To the reader: each result here is what a machine-learned model estimates the named functional would give, not a calculation or measurement. Some random noise has been added.

As for the lanthanum-silicon pair (LaCd–SiTe) in zinc-blende cadmium telluride (F4̄3m, No. 216), the pairing energy (neutral pair from neutral constituents, > 0 is attractive) with surrogate HSE06 hybrid DFT comes out at 1.07 eV.
The surrogate HSE06 hybrid DFT result for the E_bind for neutral defects (> 0 is attractive) of interstitial H adjacent to interstitial Mn in CuAu-I ordered In₀.₅Ga₀.₅As (P-4m2, #115, alloy with ordered site occupancy) is 2.42 eV.
Method: surrogate HSE06 hybrid DFT; property: binding energy (energy released when two neutral defects form a neutral pair); structure: one Zr atom adsorbed on the sheet taken up by a vacant S site in single-layer MoS2; value: about 2.8 eV.
The binding energy (positive if they attract) (between neutral defects) that surrogate HSE06 hybrid DFT assigns to a P dopant on an O site paired with a Se dopant on an O site (PO–SeO) in wurtzite BeO is about 1.91 eV.
Surrogate HSE06 hybrid DFT binding energy of the complex for neutral pair from neutral constituents (> 0 is attractive) for Br on C's site next to In on Si's site in 3C-SiC (F-43m): 2.7 eV.
The value we adopt for the surrogate HSE06 hybrid DFT binding energy (energy cost of separating the pair) for neutral pair from neutral constituents of Cu on Zr's site next to Si on O's site in monoclinic ZrO2 (P21/c) is 4.9 eV.
In this work, the complex binding energy for neutral pair from neutral constituents (isolated defects minus complex) for the In–Sc complex (In_Zn–Sc_Zn) in ZnTe at the surrogate HSE06 hybrid DFT level is 1.0 eV.
Checked the surrogate HSE06 hybrid DFT binding energy (neutral pair relative to its separate neutral parts, positive if bound) for the Ca-on-Mo substitution and a single Ga atom replacing Mo in adjacent positions in the single-layer MoSe2 lattice and got about 0.90 eV.
Using surrogate HSE06 hybrid DFT, we find that the complex binding energy for neutral defects (energy cost of separating the pair) for Sᵢ-Alᵢ in tetragonal SnO is 0.8 eV.
With exchange and correlation described by surrogate HSE06 hybrid DFT, the E_bind (energy cost of separating the pair) for neutral defects for Mg on Zn's site next to vanadium on Zn's site in ZnTe (F-43m) is 0.6 eV.
Turning to the Co-Al pair (Co<sub>Ti</sub>–Al<sub>i</sub>) in anatase TiO<sub>2</sub>, the surrogate HSE06 hybrid DFT association energy (> 0 is attractive) for neutral pair from neutral constituents amounts to about 3.9 eV.
This section concerns V_Ge–Mg_Ge in α-quartz germanium(IV) oxide (P3₁21, trigonal), whose binding energy (positive if they attract) (between neutral defects) in surrogate HSE06 hybrid DFT is about 3.27 eV.
Modelling a pair made of a substitutional vanadium impurity at the indium site and an oxygen interstitial defect in ZB indium phosphide with surrogate HSE06 hybrid DFT, one finds that the E_bind (isolated defects minus complex) for neutral defects is about 1.69 eV.
The value we adopt for the surrogate HSE06 hybrid DFT binding energy (positive if they attract) (between neutral defects) of the Ni_Sn–Se_O center in rutile tin dioxide (P42/mnm) is 1.31 eV.
Note on a single vanadium adatom immediately neighbouring the Ni adatom in single-layer MoS2 (remark: all defects neutral): defect-defect binding energy with surrogate HSE06 hybrid DFT is 2.38 eV.
Question: For As on N's site next to Na on Si's site in beta-Si3N4 (P63/m), what is the binding energy of the complex (neutral defects, energy cost of separating the pair) in surrogate HSE06 hybrid DFT? Answer: 5.40 eV.
